# Values estimated by a neural network for materials that may not exist (not calculations)

Ta2Pt9Pd3 [C222] by ML-DFT (r2SCAN) => resistivity times mean free path 17.1 ×10⁻¹⁶ Ω m²